Estimates, from a fitted model

For each compound: ML-estimated thermal conductivity λ [W/m·K]; ML-estimated average atomic volume [Å³]; ML-estimated fusion temperature [K]; ML-estimated bulk modulus [GPa]
Co₈.₅₂Fe₀.₄₈S₈: 7.6 14.24 1459 110
Br₄GdK (Pnma, orthorhombic): 0.75 33.5 893 17
ZnSnP₁.₈₆As₀.₁₄ (I-42d, tetragonal): 5.2 22.8 1163 70
Nd₂Ge₂O₇: 2.21 13.26 1739 130
Sb₂HCl₇: 0.63 26.7 330 12
SmCdSO: 2.22 19.05 1656 80
Ir0.98K0.02O2: 83 10.78 1801 290
RbTm₂I₅: 1.36 39.5 987 17
MnAs2: 4.77 17.56 1105 68
ZrNiSn₀.₅Al₀.₅: 6.2 17.39 1598 130
Mn3SnSe4: 1.41 23.2 1299 43
Co₃As₂N₈ (P2₁/c, monoclinic): 15.2 11.57 1047 120
CoSbO: 6.3 14.13 1418 150
BeAl₁.₉₇₇B₀.₀₂₃Se₄: 4.80 22.0 1493 55
CaTm₂O₄: 2.30 13.55 2415 120
Cu₃NbS₃.₆₄Se₀.₃₆: 3.04 20.4 1388 44